Calculated results with some random noise added

With approximate HSE06, we obtain for a complex of tantalum at a hafnium site and an oxygen vacancy in Hf0.5Zr0.5O2 in hafnia's polar orthorhombic form, with Hf and Zr in alternate (001) planes a distance of the -2/-3 level below the conduction band of 1.1 eV.
Calculations on the nearest-neighbour pair of a vacancy left by a missing O atom and the B_Be substitutional defect in wurtzite BeO with approximate HSE06 (remark: B_Be–v_O(-3) can rearrange into a lower defect; B_Be–v_O(-5) can rearrange into a lower defect; B_Be–v_O(-5) is lower with its parts further apart; some electrons of B_Be–v_O(-5) may be the host's own; B_Be–v_O(-5) may not be converged; B_Be–v_O can rearrange into a lower defect) yield a transition level below conduction band (-3/-5) of 0.61 eV.
Calculations on Be on Al's site next to Si on Al's site in wurtzite AlN with approximate HSE06 (remark: at or just beyond a band edge in HSE06) yield a transition level below conduction band (0/-2) of -0.02 eV.
With approximate HSE06, we obtain for Cl substituting for O with the N_O substitutional defect as its nearest neighbour in monoclinic ZrO2 (remark: Cl_O–N_O(+6) may not be converged; Cl_O–N_O(+5) may not be converged) a +6/+5 transition level relative to the CBM (downward) of 4.57 eV.